# Machine-learning estimates for materials that may not exist (not simulated directly)

ML-DFT-r2SCAN run on Na12La3Y9Te8O48 (#22) finished: ΔEf = -2.42 eV/atom
ML-r2SCAN+rVV10 run on Y4OS5 (#12) finished: ΔEf = -2.65 eV/atom
ML-DFT-r2SCAN run on YPd2GeSi (#107) finished: ΔEf = -0.91 eV/atom
ML-r2SCAN+rVV10 run on La4Bi3As (#65) finished: ΔEf = -1.42 eV/atom
ML-DFT-r2SCAN run on CuScSe2 (#156) finished: ΔEf = -1.28 eV/atom
ML-DFT-r2SCAN run on Sr2Br3Cl (P-3m1) finished: ΔEf = -2.51 eV/atom
ML-DFT-r2SCAN run on sodium hexatitanate (Na2Ti6O13) (#12) finished: ΔEf = -3.16 eV/atom
ML-r2SCAN+rVV10 run on Hf4H8C4BrNO2 (#15) finished: ΔEf = -1.08 eV/atom